Machine-learning estimates, not calculations

When interstitial Co next to interstitial O in α-Al2O3 (R-3c) is calculated with ML-HSE06 hybrid DFT, the binding energy for Co_i^{•} + O_i′′ ⇌ (Co_i-O_i)′ (positive means attraction) is 1.49 eV.
We ran ML-predicted HSE06 hybrid DFT on Li on Ga's site next to interstitial O in β-Ga2O3 (C2/m) and found that its binding energy for neutral pair from neutral constituents (positive means attraction) is 2.1 eV.
When B on Ga's site next to Mg on In's site in CuAu-I ordered InGaAs2 (P-4m2) (an ordered alloy) is calculated with ML-HSE06 hybrid DFT, the binding energy for neutral pair from neutral constituents (positive means attraction) is 0 eV.
When silicon-site germanium adjacent to silicon-site zinc in 4H-silicon carbide (P6_3mc, hexagonal) is calculated with estimated HSE06 hybrid DFT, the binding energy for Ge_Si^{×} + Zn_Si′′ ⇌ (Ge_Si-Zn_Si)′′ (positive means attraction) is -0.08 eV.